Machine-learning estimates, not calculations

formula & symmetry & case & method & remark & result \\
\hline
monoclinic hafnia & P2$_1$/c & pair made of a tin-on-hafnium substitution and a phosphorus-on-oxygen substitution (Sn$_\text{Hf}$–P$_\text{O}$) & estimated HSE06 & - & binding energy (positive if they attract) (Fermi level at mid-gap) 0.83 eV \\
diamond cubic silicon & Fd$\bar{3}$m & silver-vacancy complex (V$_\text{Si}$–Ag$_\text{Si}$) & ML-predicted HSE06 & - & binding energy (positive if they attract) (between neutral defects) 3.02 eV \\
wurtzite aluminum nitride & - & pair made of a beryllium interstitial defect and a boron-on-aluminum substitution (Be$_\text{i}$–B$_\text{Al}$) & ML-HSE06 & - & binding energy (positive if they attract) (between neutral defects) 1.2 eV \\
2H-MoS2 & P63/mmc & Cl on S's site next to W on Mo's site & ML-estimated HSE06 & shallow levels aren't counted & transition level below conduction band (+1/0) 0.62 eV \\
alpha-aluminum oxide & R$\bar{3}$c & pair made of a selenium-on-oxygen substitution and a gallium-on-aluminum substitution (Se$_\text{O}$–Ga$_\text{Al}$) & ML-HSE06 & - & binding energy (positive if they attract) (Ga_Al(+1) + Se_O(+3) → Ga_Al–Se_O(+4)) 0.32 eV \\
α-gallium nitride & - & pair made of a gallium monovacancy and an indium-on-gallium substitution (V$_\text{Ga}$–In$_\text{Ga}$) & ML-predicted HSE06 & shallow levels aren't counted & transition level above valence band (-1/-2) 1.85 eV \\
4H-silicon carbide & P6$_3$mc & pair made of a copper-on-silicon substitution and a boron-on-silicon substitution (Cu$_\text{Si}$–B$_\text{Si}$) & ML-HSE06 & - & binding energy (positive if they attract) (B_Si(-1) + Cu_Si(-2) → B_Si–Cu_Si(-3)) -0.57 eV \\
monoclinic ZrO2 & P21/c & vacancy of O next to interstitial C & ML-HSE06 & shallow levels aren't counted & transition level below conduction band (+2/0) 2.42 eV \\
cubic boron nitride & - & pair made of a fluorine-on-nitrogen substitution and an aluminum-on-boron substitution (F$_\text{N}$–Al$_\text{B}$) & ML-HSE06 & - & binding energy (positive if they attract) (Al_B(0) + F_N(+2) → Al_B–F_N(+2)) 0.61 eV \\
monoclinic HZO (HfZrO$_4$) & Pc & pair made of an iron interstitial defect and a nitrogen-on-oxygen substitution (Fe$_\text{i}$–N$_\text{O}$), an ordered alloy & ML-predicted HSE06 & shallow levels aren't counted & transition level above valence band (+7/+6) 0.79 eV \\
hexagonal lanthana & - & pair made of an antimony-on-lanthanum substitution and oxygen on the lanthanum site (Sb$_\text{La}$–O$_\text{La}$) & ML-estimated HSE06 & - & binding energy (positive if they attract) (O_La(+3) + Sb_La(+2) → O_La–Sb_La(+5)) 0.15 eV \\
β-gallium(III) oxide & - & pair made of a fluorine-on-oxygen substitution and an arsenic-on-oxygen substitution (F$_\text{O}$–As$_\text{O}$) & estimated HSE06 & - & binding energy (positive if they attract) (As_O(-1) + F_O(+1) → As_O–F_O(0)) 0.72 eV \\
ZnO & P63mc & Ge migration by the vacancy mechanism, wurtzite, on Zn's site, paired with a vacancy of Zn, charge 0 & ML-HSE06 & - & migration barrier 1.79 eV \\
rhombohedral LAO & - & pair made of a hydrogen interstitial defect and a copper interstitial defect (H$_\text{i}$–Cu$_\text{i}$) & surrogate HSE06 & shallow levels aren't counted & transition level above valence band (0/-2) 5.16 eV \\
Ge & Fd-3m & O migration by the vacancy mechanism, diamond-cubic, on Ge's site, paired with a vacancy of Ge, charge -1 & ML-predicted r2SCAN & - & migration barrier 1.99 eV \\
zircon-type hafnium silicate & - & pair made of a copper interstitial defect and a copper interstitial defect (Cu$_\text{i}$–Cu$_\text{i}$) & surrogate HSE06 & - & binding energy (positive if they attract) (Cu_i(-1) + Cu_i(+1) → Cu_i–Cu_i(0)) 1.63 eV \\
c-indium(III) oxide & - & pair made of a selenium-on-oxygen substitution and a sulfur-on-oxygen substitution (Se$_\text{O}$–S$_\text{O}$) & ML-estimated HSE06 & - & binding energy (positive if they attract) (S_O(0) + Se_O(0) → S_O–Se_O(0)) 0.23 eV \\
rutile SnO2 & P42/mnm & Ga on Sn's site next to Mg on Sn's site & surrogate HSE06 & - & binding energy (positive if they attract) (Ga_Sn(0) + Mg_Sn(0) → Ga_Sn–Mg_Sn(0)) 1.05 eV \\
α-quartz SiO2 & P3221 & F on O's site next to interstitial Si & ML-HSE06 & shallow levels aren't counted & transition level above valence band (+1/0) 5.85 eV \\
ZnTe & F-43m & As on Zn's site next to C on Te's site & ML-predicted HSE06 & - & binding energy (positive if they attract) (As_Zn(+1) + C_Te(-2) → As_Zn–C_Te(-1)) 1.1 eV \\
alpha-quartz germania & - & pair made of a copper interstitial defect and a hafnium-on-germanium substitution (Cu$_\text{i}$–Hf$_\text{Ge}$) & ML-estimated HSE06 & - & binding energy (positive if they attract) (between neutral defects) 0.45 eV \\
2H-tungsten disulfide & - & pair made of a hydrogen interstitial defect and a carbon-on-tungsten substitution (H$_\text{i}$–C$_\text{W}$) & ML-predicted HSE06 & - & binding energy (positive if they attract) (C_W(-1) + H_i(0) → C_W–H_i(-1)) 2.91 eV \\
ZB gallium arsenide & - & pair made of a silicon-on-gallium substitution and a molybdenum-on-gallium substitution (Si$_\text{Ga}$–Mo$_\text{Ga}$) & ML-predicted HSE06 & - & binding energy (positive if they attract) (Mo_Ga(+1) + Si_Ga(+1) → Mo_Ga–Si_Ga(+2)) -0.22 eV \\
TiO2 & P42/mnm & Y migration by the interstitial mechanism, rutile, charge +3 & ML-HSE06 & - & migration barrier 1.49 eV \\